Estimates, from a fitted model

Columns: ML-estimated band gap [eV]; ML-estimated melting point T_m [kelvins]; ML-estimated θ_D [kelvin]; ML-estimated volume per atom [Å³]
CuBi0.7Rh0.3P2Se6, 1.22 838 180 24
Li3CaDy3S7, 3.22 1730 323 21
Eu5Zn6S7O4, 2.08 1604 285 18.8
Ti1.92Zr0.08O3, 0.29 2050 655 10.6
Ba3Gd2P4O16, 6.69 1707 393 13.7
Eu1.9Ce0.1GeSe4, 1.77 1349 197 28
In0.61Al0.39P, 2.25 1434 358 23
Na2Cd0.92Hg0.08Ge2S6 (Cc), 2.78 912 222 24
BrYb, 1.36 1271 167 30
SrNiSi2O6, 4.71 1807 554 11.7
SnH5CN2Cl3, 3.42 450 200 15.4
TbAl2ClO4, 6.41 1950 513 13.2
Zn2OsMoO7, 1.89 1403 351 13.1
CaPbO3, 2.32 1709 380 13.7
RbNiSe4, 1.00 888 167 26
Co3(B25C4)2, 2.24 2206 1195 7.5
Cs1.2Rb0.8InAgBr6, 2.58 751 134 34
InK, 0.67 790 163 36
PbTe0.9Se0.1, 0.26 1160 169 33
Tl3Sb2I9, 1.92 641 106 41
C0.95N0.05, 1.81 1767 960 9.0
Ge0.98Sn0.02S, 1.57 865 268 21
Sm2MnCuO6, 1.24 1800 413 11.4
Ba4TbTa3In2O16, 4.14 2058 386 14.3
K3GaN2, 1.56 975 294 20
Hg3Bi2(SBr4)2, 2.76 647 120 30
CaPH8N6ClO3, 5.34 554 343 10.4
InTl2BTe4, 0.93 916 133 30
KAsS2, 2.23 690 188 28
MoSe0.6O1.4 (P63/mmc), 1.56 1604 380 13.7
RbSrB5O9, 4.40 1168 400 12.3
Si0.9Sn0.1, 0.88 1342 500 21